These calculated values have been blurred a little, so none is exact

formula	case	functional	result
polar orthorhombic HfO2	substitutional Ti on the Hf site in the first coordination shell of Al substituting for Hf	approximate HSE06	association energy for Al_Hf(-1) + Ti_Hf(-1) → Al_Hf–Ti_Hf(-2) 0.34 eV
rock-salt MgO	nearest-neighbour pair of the H_i defect and the Ti_Mg substitutional defect	approximate HSE06	charge-conserving binding energy for Ti_Mg(0) + H_i(-1) → Ti_Mg–H_i(-1) 1.06 eV